Neural-network predictions for materials that may not exist (not simulated directly):

Compound  Space group  Case  Method  Remark  Result
triclinic C24H24N6O8S2Zn  P-1, triclinic  -  ML-r2SCAN+rVV10  -  predicted band gap 2.59 eV
Ir(001)/CaF2(111) interface  -  -  ML-r2SCAN+rVV10 with HSE06 band edges  -  electron barrier 4.60 eV
a-Ge0.08S0.92  -  -  ML-r2SCAN+D3  a learned potential made the glass  predicted gap without tail states 2.51 eV
tetragonal WCoRh6  P4/mmm, tetragonal  neutral cobalt monovacancy (V_Co), cobalt-rich environment  ML-r²SCAN  -  formation energy 1.77 eV
CoIrZnAl  F-43m  (210) surface  an ML model of the study of adsorption in HSE06+D4 (starting from r2SCAN's structures)  -  adsorption energy of H by HSE06+D4 -0.92 eV
Fe3Si on AlGaN2(10-10)  -  -  ML-r²SCAN  -  interface energy 2.78 J/m²
monoclinic K3HSe2O8  C2/m, monoclinic  -  ML-HSE  -  electronic permittivity 2.39
monolayer BiOCl on Pd(110)  -  -  ML-r2SCAN+rVV10 with HSE06 band edges  this method failed a lab check  electron barrier 0.01 eV